Estimated by a model fitted to DFT

According to ML-estimated r2SCAN+rVV10, YIr$_2$(110) (Fd$\bar{3}$m) on Cu$_3$VS$_4$(110) (P$\bar{4}$3m) (remark: this method failed a lab check: work of separation) has a work of separation (WoS) of 2.57 J m-2.
At the ML-estimated r2SCAN+rVV10 level, GaN(111)A (F$\bar{4}$3m) on CaMg$_2$As$_2$(0001) (P$\bar{3}$m1) shows a work of separation (WoS) of 1.89 J m-2.
At the ML-estimated r2SCAN+rVV10 level, SrGd$_2$O$_4$(001) (Pnma) on SiO$_2$(100) (P4$_1$2$_1$2) shows a work of separation (WoS) of 2.41 J m-2.
According to ML-estimated r2SCAN+rVV10, Zn(0001) on Ti-ended Ti5Si3(0001) (Mn5Si3 structure) (remark: this method has passed no lab check, and failed one on pairs that react) has an interfacial cleavage energy of 3.01 J m-2.
At the ML-estimated r2SCAN+rVV10 level, W(110) (Im$\bar{3}$m) on SbI$_3$(01$\bar{1}$2) (R$\bar{3}$) (remark: this method failed a lab check: work of separation) shows a work of separation (WoS) of 1.95 J m-2.
According to ML-estimated r2SCAN+rVV10, CaSb$_2$O$_6$(10$\bar{1}$2) (P$\bar{3}$1m) on KF(100) (Fm$\bar{3}$m) has a work of separation (WoS) of 0.66 J m-2.
According to ML-estimated r2SCAN+rVV10, P63/mmc Ru(0001) on I4/mmm In(110) has a work of separation (WoS) of 2.89 J m-2.
According to ML-estimated r2SCAN+rVV10, Pt$_5$Se$_4$(001) (P2$_1$/c) on GaN(100) (F$\bar{4}$3m) (remark: this method failed a lab check: work of separation) has a work of separation (WoS) of 1.96 J m-2.
According to ML-estimated r2SCAN+rVV10, LaZn(110) (Pm$\bar{3}$m) on TaN(100) (Fm$\bar{3}$m) has a work of separation (WoS) of 2.13 J m-2.
According to ML-estimated r2SCAN+rVV10, CuSe$_2$(101) (Pnnm) on Ag(100) (Fm$\bar{3}$m) has a work of separation (WoS) of 1.31 J m-2.
At the ML-estimated r2SCAN+rVV10 level, Mg(10$\bar{1}$0) (P6$_3$/mmc) on 6H SiC(10$\bar{1}$0) (remark: this method failed a lab check: work of separation) shows a work of separation (WoS) of 2.92 J m-2.
According to ML-estimated r2SCAN+rVV10, Pm-3m Cu3Au(110) on Fd-3m LiGa(110) has a work of separation (WoS) of 2.21 J m-2.
According to ML-estimated r2SCAN+rVV10, ScS(100) (Fm$\bar{3}$m) on TlSbTe$_2$(11$\bar{2}$0) (R$\bar{3}$m) (remark: this method failed a lab check: work of separation) has a work of separation (WoS) of 0.57 J m-2.
At the ML-estimated r2SCAN+rVV10 level, Cmcm ScGe(010) on Fm-3m PbS(111) (remark: this method failed a lab check: work of separation) shows a work of separation (WoS) of 1.19 J m-2.
According to ML-estimated r2SCAN+rVV10, Rh$_2$P(110) (Fm$\bar{3}$m) on Mo$_3$Si(110) (Pm$\bar{3}$n) has a work of separation (WoS) of 4.27 J m-2.
According to ML-estimated r2SCAN+rVV10, Sm$_2$O$_2$Te(101) (I4/mmm) on Bi$_2$O$_2$Se(101) (I4/mmm) has a work of separation (WoS) of 1.5 J m-2.
At the ML-estimated r2SCAN+rVV10 level, Re(10$\bar{1}$1) (P6$_3$/mmc) on NaLuS$_2$(10$\bar{1}$4) (R$\bar{3}$m) (remark: this method failed a lab check: work of separation) shows a work of separation (WoS) of 1.43 J m-2.
According to ML-estimated r2SCAN+rVV10, Ra(100) (Im$\bar{3}$m) on Nb$_3$Pt(111) (Pm$\bar{3}$n) has a work of separation (WoS) of 1.81 J m-2.
At the ML-estimated r2SCAN+rVV10 level, Pt$_5$Se$_4$(001) (P2$_1$/c) on Ag$_2$SO$_4$(011) (Fddd) (remark: this method failed a lab check: work of separation) shows a work of separation (WoS) of 0.73 J m-2.
At the ML-estimated r2SCAN+rVV10 level, Ti$_3$Al(10$\bar{1}$0) (P6$_3$/mmc) on HfH$_2$(101) (I4/mmm) shows a work of separation (WoS) of 3.18 J m-2.
According to ML-estimated r2SCAN+rVV10, Zr$_3$Al$_3$C$_5$(0001) (P6$_3$/mmc) on Sb$_2$Se$_3$(100) (Pnma) (remark: this method failed a lab check: work of separation) has a work of separation (WoS) of 1.51 J m-2.
At the ML-estimated r2SCAN+rVV10 level, LaRh(010) (Cmcm) on MoP(10$\bar{1}$0) (P$\bar{6}$m2) shows a work of separation (WoS) of 2.51 J m-2.
According to ML-estimated r2SCAN+rVV10, YGa$_2$(10$\bar{1}$1) (P6/mmm) on Ge$_2$Sb$_2$Te$_5$(0001) (P$\bar{3}$m1) (remark: this method failed a lab check: work of separation) has a work of separation (WoS) of 0.77 J m-2.
At the ML-estimated r2SCAN+rVV10 level, Ir(111) (Fm$\bar{3}$m) on Sr$_3$SiO(010) (Pnma) (remark: this method failed a lab check: work of separation) shows a work of separation (WoS) of 2.11 J m-2.